Surrogate-model predictions

{"formula": "CoAl(110) on MoN-ended MoN(11−20) (δ-MoN structure)", "xc": "ML-predicted r2SCAN+rVV10", "remark": "this method has passed no lab check, and failed one on pairs that react", "separation work [J/m2]": 3.28}